Estimates for ideal, clean interfaces

Q: What does ML-r2SCAN+rVV10 give for niobium digermanide (0001) on top of tin (101)?
A: The work of separation is 1.79 J/m².

Task: estimate the ML-r2SCAN+rVV10 result for Pd<sub>3</sub>S (110) on top of cesium lead chloride (110) (remark: this method failed a lab check: work of separation).
Answer: work of separation 0.62 J/m²

Task: estimate the ML-r2SCAN+rVV10 result for Nb<sub>3</sub>Au (110) on top of indium antimonide (110) (remark: this method failed a lab check: work of separation).
Answer: work of separation 2.49 J/m²

Q: What does ML-r2SCAN+rVV10 give for Co<sub>2</sub>FeAl (110) on top of CuAu (001)?
A: The work of separation is 3.66 J/m².

Q: What does ML-r2SCAN+rVV10 give for Pm-3m ScPd3(100) on P63/mmc Ti2GaC(0001)?
A: The work of separation is 4.61 J/m².

Q: What does ML-r2SCAN+rVV10 give for pentavanadium trisilicide (100) on top of TiAlN<sub>2</sub> (001) [rock salt (100)]?
A: The work of separation is 3.43 J/m².

Task: estimate the ML-r2SCAN+rVV10 result for platinum diselenide (0001) on top of tantalum carbide (100).
Answer: work of separation 1.06 J/m²

Task: estimate the ML-r2SCAN+rVV10 result for terbium arsenide (100) on top of cubic cadmium selenide (100) (remark: this method failed a lab check: work of separation).
Answer: work of separation 0.86 J/m²

Q: What does ML-r2SCAN+rVV10 give for hafnium nitride (100) on top of SrSn (001)?
A: The work of separation is 1.11 J/m².

Q: What does ML-r2SCAN+rVV10 give for LiPb (11-20) on top of chromium aluminum carbide (0001)?
A: The work of separation is 2.6 J/m².

Task: estimate the ML-r2SCAN+rVV10 result for ruthenium (0001) on top of Ni<sub>3</sub>Ge (111).
Answer: work of separation 4.51 J/m²

Q: What does ML-r2SCAN+rVV10 give for sodium chloride (100) on top of beryllium telluride (110)?
A: The work of separation is 0.2 J/m².